{"compound": "melt-quenched amorphous Al17.1La11.4Si9.5O61.9", "method": "ML-hybrid DFT (HSE06)", "remark": "a learned potential made the glass", "predicted gap with tail states [eV]": 5.51}
{"compound": "amorphous As88Sc12 oxide", "method": "ML-DFT (r2SCAN)", "remark": "a learned potential made the glass", "predicted gap with tail states [eV]": 3.34}
{"compound": "melt-quenched amorphous SiAsTeS (atomic ratio Si:As:Te:S = 19:30:19:32)", "method": "ML-r2SCAN+D3", "remark": "a learned potential made the glass", "predicted gap without tail states [eV]": 1.70}
{"compound": "melt-quenched amorphous Si–La–Sc–O–N (24.4 at.% Si, 10.5 at.% La, 2.6 at.% Sc, 49.9 at.% O and 12.5 at.% N)", "method": "ML-hybrid DFT (HSE06)", "remark": "a learned potential made the glass", "predicted gap with tail states [eV]": 4.63}
{"compound": "melt-quenched amorphous Ge19.1Ta12.2O68.7", "method": "ML-hybrid DFT (HSE06)", "remark": "a learned potential made the glass", "predicted gap with tail states [eV]": 4.85}
{"compound": "melt-quenched amorphous Sn–Al–O–N (23.4 at.% Sn, 16.3 at.% Al, 38.6 at.% O and 21.7 at.% N)", "method": "ML-DFT (r2SCAN)", "remark": "a learned potential made the glass", "predicted gap with tail states [eV]": 2.03}
{"compound": "melt-quenched amorphous GeSbS (atomic ratio Ge:Sb:S = 21:21:58)", "method": "ML-hybrid DFT (HSE06)", "remark": "a learned potential made the glass", "predicted gap without tail states [eV]": 2.41}
{"compound": "melt-quenched amorphous Si18.8Mg14.1Al6.2O60.9", "method": "ML-DFT (r2SCAN)", "remark": "a learned potential made the glass", "predicted gap with tail states [eV]": 4.29}
{"compound": "melt-quenched amorphous GeTeSe (atomic ratio Ge:Te:Se = 22:16:62)", "method": "ML-r2SCAN+D3", "remark": "a learned potential made the glass", "predicted gap without tail states [eV]": 1.53}
{"compound": "melt-quenched amorphous Y19La18.2Si2.4O60.5", "method": "ML-DFT (r2SCAN)", "remark": "a learned potential made the glass", "predicted gap with tail states [eV]": 3.93}
{"compound": "melt-quenched amorphous Si19.5Y11.2La5.4O63.9", "method": "ML-DFT (r2SCAN)", "remark": "a learned potential made the glass", "predicted gap with tail states [eV]": 4.59}
{"compound": "amorphous La47Si47Y6 oxynitride with 36% N", "method": "ML-hybrid DFT (HSE06)", "remark": "a learned potential made the glass", "predicted gap with tail states [eV]": 4.02}
{"compound": "melt-quenched amorphous Si–Sr–O–N (32.5 at.% Si, 6.7 at.% Sr, 38.9 at.% O and 21.9 at.% N)", "method": "ML-hybrid DFT (HSE06)", "remark": "a learned potential made the glass", "predicted gap with tail states [eV]": 4.32}
{"compound": "melt-quenched amorphous Si–Y–Mg–O–N (26.2 at.% Si, 8.1 at.% Y, 6.1 at.% Mg, 37.6 at.% O and 22.1 at.% N)", "method": "ML-DFT (r2SCAN)", "remark": "a learned potential made the glass", "predicted gap with tail states [eV]": 3.52}
{"compound": "melt-quenched amorphous Si–Al–O–N (21.7 at.% Si, 17.1 at.% Al, 45.3 at.% O and 15.9 at.% N)", "method": "ML-hybrid DFT (HSE06)", "remark": "a learned potential made the glass", "predicted gap with tail states [eV]": 4.61}
{"compound": "melt-quenched amorphous YBiGeSe (atomic ratio Y:Bi:Ge:Se = 19:17:15:49)", "method": "ML-r2SCAN+D3", "remark": "a learned potential made the glass", "predicted gap without tail states [eV]": 1.75}
{"compound": "amorphous Si50Al32Ti18 oxynitride with 20% N", "method": "ML-DFT (r2SCAN)", "remark": "a learned potential made the glass", "predicted gap with tail states [eV]": 2.21}
{"compound": "amorphous As34Ga9Se34Te23", "method": "ML-hybrid DFT (HSE06)", "remark": "a learned potential made the glass", "predicted gap without tail states [eV]": 1.70}
{"compound": "melt-quenched amorphous Si16.8La13.2Y6.6O63.4", "method": "ML-DFT (r2SCAN)", "remark": "a learned potential made the glass", "predicted gap with tail states [eV]": 4.54}
{"compound": "melt-quenched amorphous SiAsTeSe (atomic ratio Si:As:Te:Se = 22:27:45:6)", "method": "ML-hybrid DFT (HSE06)", "remark": "a learned potential made the glass", "predicted gap without tail states [eV]": 1.70}
{"compound": "amorphous Si57Te43", "method": "ML-hybrid DFT (HSE06)", "remark": "a learned potential made the glass", "predicted gap without tail states [eV]": 1.68}
{"compound": "melt-quenched amorphous La24.8Si9.5Y3.8O61.9", "method": "ML-DFT (r2SCAN)", "remark": "a learned potential made the glass", "predicted gap with tail states [eV]": 4.21}
{"compound": "amorphous Ge21Si15Sb17Te47", "method": "ML-r2SCAN+D3", "remark": "a learned potential made the glass", "predicted gap without tail states [eV]": 1.06}
{"compound": "melt-quenched amorphous Si31.7Sn1.7O66.7", "method": "ML-hybrid DFT (HSE06)", "remark": "a learned potential made the glass", "predicted gap with tail states [eV]": 5.93}